ML estimates for known or invented materials (not simulated directly)

We ran ML-r2SCAN+rVV10 on ThNI (P4/nmm) and found that its formation enthalpy is -2.06 eV atom⁻¹.